# A fitted model's guesses for real and hypothetical materials

Task: estimate the ML-HSE06 + spin-orbit coupling result for the HgxZn1−xSe (x = 0.0625)/Ge heterojunction, strained to GaAs (110) (remark: this method failed a lab check).
Answer: hole barrier from the first layer into the second -1.40 eV

Task: estimate the ML-HSE06 + spin-orbit coupling result for the AlAs1−xPx (x = 0.6875)/In0.125Ga0.875As0.25P0.75 heterojunction, strained to GaAs (001) (remark: this method failed a lab check).
Answer: hole barrier from the first layer into the second -0.53 eV

Q: What does ML-HSE06 + spin-orbit coupling give for the CdS1−xSex (x = 0.625)/InAs heterojunction, strained to InAs (001) (remark: this method failed a lab check)?
A: The hole barrier from the first layer into the second is -0.89 eV.

Task: estimate the ML-HSE06 + spin-orbit coupling result for the InxGa1−xAs (x = 0.1875)/Ge heterojunction, strained to GaAs (001) (remark: this method failed a lab check).
Answer: hole barrier from the first layer into the second -0.47 eV

Task: estimate the ML-HSE06 + spin-orbit coupling result for the AlxGa1−xSb (x = 0.125)/InAs1−xPx (x = 0.5) heterojunction, strained to InAs (001) (remark: this method failed a lab check).
Answer: hole barrier from the first layer into the second 0.68 eV

Q: What does ML-HSE06 + spin-orbit coupling give for the InxAl1−xN (x = 0.1875)/AlxGa1−xN (x = 0.8125) heterojunction, strained to AlN (0001) (remark: this method failed a lab check)?
A: The hole barrier from the first layer into the second is 0.45 eV.

Q: What does ML-HSE06 + spin-orbit coupling give for the InxGa1−xP (x = 0.5)/In0.625Al0.375As0.4375P0.5625 heterojunction, strained to InAs0.625P0.375 (110) (remark: this method failed a lab check)?
A: The hole barrier from the first layer into the second is 0.10 eV.

Q: What does ML-HSE06 + spin-orbit coupling give for the InxGa1−xAs (x = 0.3125)/AlxGa1−xAs (x = 0.375) heterojunction, strained to GaAs (001) (remark: this method failed a lab check)?
A: The hole barrier from the first layer into the second is 0.34 eV.

Task: estimate the ML-HSE06 + spin-orbit coupling result for the AlAs1−xPx (x = 0.375)/In0.5625Al0.4375As0.125P0.875 heterojunction, strained to Al0.5625Ga0.4375P (001) (remark: this method failed a lab check).
Answer: hole barrier from the first layer into the second -0.17 eV

Q: What does ML-HSE06 + spin-orbit coupling give for the CdS1−xTex (x = 0.9375)/Hg0.6875Cd0.3125S0.0625Te0.9375 heterojunction, strained to MgTe (001) (remark: this method failed a lab check)?
A: The hole barrier from the first layer into the second is -0.32 eV.

Task: estimate the ML-HSE06 + spin-orbit coupling result for In0.1875Ga0.8125As0.25P0.5625Sb0.1875/In0.25Al0.75As0.875P0.125 on InP(001) (remark: this method failed a lab check).
Answer: hole barrier from the first layer into the second 0.48 eV

Q: What does ML-HSE06 + spin-orbit coupling give for the In0.8125Al0.1875As0.3125P0.6875/In0.1875Al0.8125As0.9375Sb0.0625 heterojunction, strained to InP (001) (remark: this method failed a lab check)?
A: The hole barrier from the first layer into the second is -0.12 eV.

Task: estimate the ML-HSE06 + spin-orbit coupling result for the InxGa1−xAs (x = 0.375)/AlxGa1−xSb (x = 0.875) heterojunction, strained to InP (001) (remark: this method failed a lab check).
Answer: hole barrier from the first layer into the second -0.43 eV

Q: What does ML-HSE06 + spin-orbit coupling give for the ZnS1−xTex (x = 0.8125)/ZnxCd1−xSe (x = 0.0625) heterojunction, strained to ZnSe0.1875Te0.8125 (001) (remark: this method failed a lab check)?
A: The hole barrier from the first layer into the second is 0.69 eV.

Q: What does ML-HSE06 + spin-orbit coupling give for the AlxGa1−xSb (x = 0.25)/Al0.75Ga0.25As0.0625Sb0.9375 heterojunction, strained to In0.0625Ga0.9375Sb (001) (remark: this method failed a lab check)?
A: The hole barrier from the first layer into the second is 0.26 eV.

Q: What does ML-HSE06 + spin-orbit coupling give for the In0.1875Ga0.8125As0.625Sb0.375/InxAl1−xAs (x = 0.5625) heterojunction, strained to InP (001) (remark: this method failed a lab check)?
A: The hole barrier from the first layer into the second is 0.60 eV.

Q: What does ML-HSE06 + spin-orbit coupling give for the ZnxCd1−xSe (x = 0.5)/GaAs heterojunction, strained to GaAs0.3125Sb0.6875 (110) (remark: this method failed a lab check)?
A: The hole barrier from the first layer into the second is -1.02 eV.

Task: estimate the ML-HSE06 + spin-orbit coupling result for the Si1−xGex (x = 0.75)/InxAl1−xP (x = 0.9375) heterojunction, strained to Si0.5Ge0.5 (110) (remark: this method failed a lab check).
Answer: hole barrier from the first layer into the second 0.57 eV

Task: estimate the ML-HSE06 + spin-orbit coupling result for the Si1−xGex (x = 0.28125)/InxAl1−xP (x = 0.25) heterojunction, strained to AlP (001) (remark: this method failed a lab check).
Answer: hole barrier from the first layer into the second 0.81 eV

Task: estimate the ML-HSE06 + spin-orbit coupling result for In0.5Al0.125Ga0.375As/In0.8125Al0.1875As on InP(001) (remark: this method failed a lab check).
Answer: hole barrier from the first layer into the second -0.05 eV

Q: What does ML-HSE06 + spin-orbit coupling give for Si0.34375Ge0.65625/Si on Ge(110) (remark: this method failed a lab check)?
A: The hole barrier from the first layer into the second is 0.35 eV.

Q: What does ML-HSE06 + spin-orbit coupling give for the InxGa1−xAs (x = 0.625)/In0.5Al0.1875Ga0.3125As0.5625P0.4375 heterojunction, strained to InP (001) (remark: this method failed a lab check)?
A: The hole barrier from the first layer into the second is 0.24 eV.

Task: estimate the ML-HSE06 + spin-orbit coupling result for the InSb/In0.4375Ga0.5625As0.25P0.75 heterojunction, strained to InP (001) (remark: this method failed a lab check).
Answer: hole barrier from the first layer into the second 1.26 eV

Q: What does ML-HSE06 + spin-orbit coupling give for the AlSb1−xPx (x = 0.8125)/Hg0.625Zn0.375S0.1875Se0.625Te0.1875 heterojunction, strained to GaAs (110) (remark: this method failed a lab check)?
A: The hole barrier from the first layer into the second is -0.40 eV.